Machine-learning estimates, not calculations

According to surrogate HSE06, the La_Sr-Si_O pair in antiferrodistortive SrTiO3 has a binding energy (positive if they attract) (La_Sr(+1) + Si_O(0) → La_Sr–Si_O(+1)) of 0.03 eV. According to ML-estimated HSE06, Sn at a site normally held by Si and N at a site normally held by Si on neighbouring sites in zinc-blende SiGe (F-43m) (an ordered alloy) has a binding energy (positive if they attract) (between neutral defects) of 0.23 eV. At the surrogate HSE06 level, a B_Zr substitution next to Be at a Zr site in monoclinic ZrO2 (P21/c) shows a Fermi-level-dependent binding energy at the host's own trapped hole's level of 0.92 eV. At the ML-HSE06 level, an extra H atom between lattice sites and interstitial Li side by side in Si-I shows a pair binding energy for a Fermi level at the valence band's top of -0.31 eV. At the surrogate HSE06 level, a nearest-neighbor pair of interstitial H and Ba at a Mo site in molybdenite (MoS2) (P63/mmc) shows a binding energy with the Fermi level at the valence band's top of 0.89 eV. According to ML-HSE06, the Li_Ge-Te_Ge pair in diamond-cubic Ge has a binding energy with pair and constituents neutral of 2.74 eV. According to estimated HSE06, one Mo atom in place of a host Si atom and an extra K atom between lattice sites side by side in 4H-SiC has a fixed-charge binding energy for Mo_Si(0) + K_i(+1) → Mo_Si–K_i(+1) of 0.44 eV. At the ML-HSE06 level, the Mo-on-Al substitution immediately neighbouring Mg on the Al sublattice in θ-Al2O3 shows a binding energy (positive if they attract) (Fermi level at mid-gap) of 0.59 eV. According to surrogate HSE06, the As_O substitutional defect adjacent to Nb on the Hf sublattice in monoclinic HfO2 (P21/c) has a binding energy (positive if they attract) (As_O(-1) + Nb_Hf(0) → As_O–Nb_Hf(-1)) of 0.54 eV. At the ML-estimated HSE06 level, a single As atom replacing O as a nearest neighbour of a vacant O site in tetragonal rutile SnO2 shows a reaction energy gain for As_O(-1) + v_O(+2) → As_O–v_O(+1) of 1.94 eV. According to ML-HSE06, a nearest-neighbor pair of Zr on the Si site and substitutional Sb on the Si sublattice in sinoite (Si2N2O) has a pair binding energy at total charge -2 of 0.08 eV. According to ML-estimated HSE06, Sr substituting for Cu as a nearest neighbour of interstitial K in cuprite Cu2O has a binding energy (positive if they attract) (Fermi level at the conduction band's bottom) of 0.78 eV.